NaReO4 [I41/a] was studied in ML-G0W0 with spin-orbit coupling, where its predicted band-gap energy equals 6.23 eV. Within ML-evGW0, PbMgGeS₄ [C2, monoclinic] is found to have a predicted band-gap energy of 3.36 eV. ordered Al₀.₁₈₇₅In₀.₅₆₂₅Ga₀.₂₅Te [P3m1, trigonal] was studied in ML-HSE06, where its predicted band-gap energy equals 0.81 eV. Within ML-HSE06, Na₁₀Li₅Ag₃Se₉ [P1̄, triclinic] is found to have a predicted band-gap energy of 2.33 eV. Within ML-HSE06, Li2Mn2Si2O7 [P-1] is found to have a predicted band-gap energy of 4.29 eV. ordered Dy₂Sc₃SbSe₁.₆S₂.₄ [P4/mmm, tetragonal] was studied in ML-HSE06 (remark: 4f levels left out), where its predicted band-gap energy equals 0.00 eV. RbZrMn₂N₂F₁₁ [Cc, monoclinic] was studied in ML-HSE06, where its predicted band-gap energy equals 3.75 eV. Within ML-HSE06, Rb₃KHg₂F₉ [P3̄m1, trigonal] is found to have a predicted band-gap energy of 0.00 eV.